Output of a DFT surrogate for materials that may not exist

CsErSe2 (R3, #146)
functional: ML-r2SCAN+rVV10 and r2SCAN
electron Fröhlich parameter α_e: 1.96

Sr3PN (P4/mbm, #127)
functional: ML-r²SCAN
electron Fröhlich parameter α_e: 1.52

Y6Ho3Sc2Ag3S18 (C2/m, #12)
functional: ML-r²SCAN
electron Fröhlich parameter α_e: 1.89

Mg3PN (P4/mbm, #127)
functional: ML-r²SCAN
electron Fröhlich parameter α_e: 0.96

KLi2GaO3 (Pnma, #62)
functional: ML-r²SCAN
electron Fröhlich parameter α_e: 2.95

RbHBrCl (Cm, #8)
functional: ML-r2SCAN+rVV10 and r2SCAN
electron Fröhlich parameter α_e: 3.09

GdNbO4 (gadolinium niobate) (P2/c, #13)
functional: ML-r²SCAN
electron Fröhlich parameter α_e: 3.30

SrAg2GeS4 (I222, #23)
functional: ML-r2SCAN+rVV10 and r2SCAN
electron Fröhlich parameter α_e: 1.08

KHgB2PSeS6 (P-1, #2)
functional: ML-r2SCAN+rVV10 and r2SCAN
electron Fröhlich parameter α_e: 2.64

LiPrO2 (P2_1/c, #14)
functional: ML-r²SCAN
electron Fröhlich parameter α_e: 3.51

ZrTi4V2Sb4O25 (R-3m, #166)
functional: ML-r²SCAN
electron Fröhlich parameter α_e: 4.1

BaZrGe2O7 (C2, #5)
functional: ML-r²SCAN
electron Fröhlich parameter α_e: 2.39